Machine-learning estimates, not calculations

Within ML-predicted HSE06, boron in place of one carbon atom paired with substitutional platinum on the carbon sublattice in 4H-SiC (remark: shallow levels aren't counted) is found to have a +3/+2 level relative to the VBM of 0.4 eV.